# Predictions of a model fitted to DFT for materials that may not exist (not calculations)

We ran ML-r2SCAN+rVV10 on Cs2NaAsCl6 in Fm-3m and found that its electron effective mass is 0.6 m_e.

When Pt3Sn(111) on LiCl(001) (rock salt structure) is calculated with ML-r2SCAN+rVV10 (remark: this method failed a lab check), the work of separation is 0.4 J/m².

When the PtSn/InAs(100) interface is calculated with ML-r2SCAN with HSE06 band edges (remark: this method failed a lab check), the electron barrier is -0.3 eV.

We ran ML-HSE06 on Li on Mg's site in MgZnTe2 in P-4m2 (remark: further charges may be stable) and found that its transition level above valence band (0/-1) is 0.2 eV.